Estimates from a network trained on simulations for known or invented materials (not first-principles results)

When R-3m CaCN2(01-12) on F-43m ZnTe(110) is calculated with ML-r²SCAN+rVV10 with HSE06 band edges, the valence band offset ΔEv (positive if lower in ZnTe) is -1.41 eV.
We ran ML-r2SCAN meta-GGA on Br5SbSr4(110) (Immm, #71) and found that its ionization energy is 4.08 eV.
We ran ML-r2SCAN meta-GGA on a neutral Pt vacancy in Zr3Pt4 (R-3) (Pt-rich) and found that its formation energy is 1.94 eV.
When Ag2CdGeSe4 (P42mc, #105) is calculated with ML-r²SCAN+rVV10, quasi-harmonic to first order, the r²SCAN orientation-averaged coefficient of linear thermal expansion at 300 K is 5.8 ×10⁻⁶ K⁻¹.
We ran ML-r2SCAN meta-GGA on the point defect Va(S) (q = 0) in Mn3S5Zr (P2/c, #13) (in the sulfur-rich limit) and found that its formation energy is 3.12 eV.
When Ga8Ir4Sc (I4/mmm, #139) is calculated with ML-r2SCAN meta-GGA, the electrical resistivity at 300 K is 43.4 μΩ cm.
When LiLu2S2(AlS3) (Pbam) is calculated with ML-HSE06 hybrid DFT (remark: without LO-TO splitting), the highest phonon wavenumber at q = 0 (without LO–TO splitting) is 506 cm-1.
We ran ML-r²SCAN+rVV10 with HSE06 band edges on the NiFe2O4 (100) [Imma] [spinel (110)]/Ba3MgNb2O9 (0001) [P-3m1] interface and found that its valence band offset ΔEv (positive if lower in Ba3MgNb2O9) is 0.13 eV.
When Br4CrFr2 (I4/mmm, #139) is calculated with ML-HSE06 hybrid DFT, the predicted bandgap is 0.00 eV.
When largely disordered Lu3Hf on amorphous ZrO2 is calculated with ML-r2SCAN meta-GGA (remark: a learned potential made the glass; this method failed a lab check), the effective gate work function φm,eff is 3.51 eV.
We ran ML-r2SCAN meta-GGA on CaGe2Mn4 (P42/mnm, #136) and found that its modulus of rigidity is 45.2 GPa.
We ran ML-r2SCAN meta-GGA on a dilute solid solution of palladium in Ge (germanium) (I41/amd, #141) and found that its ΔH_sol (elemental solute reference) is -0.15 eV.